Estimated by a model fitted to DFT

surrogate r2SCAN+rVV10 predicts that cubic HoTe(100) grown on trigonal BaMg2Sb2(0001) (remark: this method failed a lab check: work of separation) has a work of separation of 0.74 J/m².

surrogate r2SCAN+rVV10 gives a film of Ce(001) on rock salt-type SrO(110) (remark: this method failed a lab check: a work of adhesion's change between two substrates) a work of separation of 1.78 J/m².

surrogate r2SCAN+rVV10 gives Sr(001) on N-ended Ta2N(0001) (ε-Fe2N structure) (remark: this method has passed no lab check, and failed one on pairs that react) a work of separation of 1.84 J/m².

surrogate r2SCAN+rVV10 gives trigonal Ti2O(01-11) grown on fcc Au(110) a work of separation of 3 J/m².